Estimated by a model fitted to DFT

According to estimated r2SCAN, vacancy-assisted Au on Si sites (with V_Si) in TiSi2 (Fddd) (C54) has a migration barrier of 1.21 eV.
According to ML-predicted HSE06, the +3 state of the Al interstitial in InP (zinc-blende) has a migration barrier of 1.47 eV.
According to estimated r2SCAN, interstitial Pd with charge +2 in orthorhombic YF3 has a hopping barrier for long-range diffusion of 1.82 eV.
According to ML-estimated r2SCAN, Re on the Zn site paired with a Zn vacancy, q = 0 in ZnTe (F-43m) (zinc-blende) has an activation energy for migration of 1.77 eV.